NiAl on CdZnTe2(001) was studied in ML-r2SCAN with HSE06 band edges (remark: this method failed a lab check), where its electron injection barrier equals 0.67 eV.

Within ML-HSE06 + SOC, In0.25Al0.75N/In0.125Al0.4375Ga0.4375N on GaN(10−10) (remark: this method failed a lab check) is found to have a conduction band offset (In₀.₁₂₅Al₀.₄₃₇₅Ga₀.₄₃₇₅N relative to In₀.₂₅Al₀.₇₅N) of 0.04 eV.

The point defect Pb_S in Cs8 K1 Pb7 Rb7 S24 Sn1 (space group R3m, no. 160) was studied in ML-r2SCAN+rVV10 with HSE06 band edges (remark: further charges may be stable), where its E(+1/0) - E_VBM equals 1.32 eV.

Within ML-r2SCAN+U, Ni2 O5 Tb1 (space group Pbam, no. 55) is found to have a shear elastic modulus of 86 GPa.